Estimated by a model fitted to DFT

| Compound | Space group | System | Method | Result |
|---|---|---|---|---|
| 4H-SiC | - | Be on C's site next to interstitial Li | ML-estimated HSE06 | binding energy with pair and constituents neutral 3.72 eV |
| β-Ga2O3 | - | substitutional Sc on the Ga site and Be at a site normally held by Ga side by side | ML-estimated HSE06 | binding energy of the complex formed via Be_Ga(0) + Sc_Ga(0) → Be_Ga–Sc_Ga(0) 0.09 eV |
| polar orthorhombic HfO2 | - | Lu substituting for Hf adjacent to a single Al atom replacing Hf | estimated HSE06 | charge-neutral pair binding energy 1.26 eV |
| wurtzite GaN | P63mc | Ti on the Ga site paired with Y replacing a Ga atom | ML-predicted HSE06 | binding energy of the pair in charge state 0 0.14 eV |
| alpha-quartz SiO2 | P3221 | one Li atom in place of a host Si atom adjacent to Ge substituting for Si | surrogate HSE06 | binding energy, neutral complex from neutral partners 0.57 eV |
| baddeleyite (ZrO2) | - | Cu on the Zr site paired with P substituting for Zr | estimated HSE06 | binding energy (positive if they attract) (Cu_Zr(-3) + P_Zr(+1) → Cu_Zr–P_Zr(-2)) 1.4 eV |